Values estimated by a neural network for possibly hypothetical materials.

Within ML-PBEsol with spin–orbit coupling, the Y-Co-Ga compound Y3Co3Ga8 in Immm is found to have a room-temperature resistivity of 68 μΩ cm.
Within ML-r2SCAN+rVV10, potassium barium gallium selenide (KBaGa3Se7) in Cmcm is found to have a shear modulus of 13 GPa.